Surrogate-model predictions for known or invented materials

Crystal & Space group & Method & Static permittivity \\
\hline
Mn4Ta2O9 & P-3c1 & ML-r²SCAN+U and HSE06 & 16.2 \\
uzonite (As4S5) & - & ML-r²SCAN and r²SCAN+rVV10 & 7.9 \\
BaAl2P2 & P-1 & ML-r²SCAN+rVV10 & 16.2 \\
Mn2SnSiO6 & Pm & ML-r²SCAN+U and HSE06 & 11.4 \\